Estimated by a model fitted to DFT

When interstitial C next to interstitial Li in wurtzite GaN [P63mc] is calculated with surrogate HSE06 (remark: shallow levels aren't counted), the (+3/+2) CTL above the VBM is 0.63 eV.

When the O vacancy next to an interstitial vanadium atom in low quartz (silica) is calculated with surrogate HSE06, the binding energy Eb for (V_O-vanadium_i)⁻¹ from V_O⁰ + vanadium_i⁻¹ (positive means attraction) is 1.31 eV.